Crystal & Space group & Method & Remark & Highest-frequency Γ mode without LO–TO splitting [cm⁻¹] \\
\hline
AlPSe3S & P1 & ML-r2SCAN+rVV10 & without LO-TO splitting & 514 \\
CaHfN2 & R-3m & ML-r²SCAN & without LO-TO splitting & 615 \\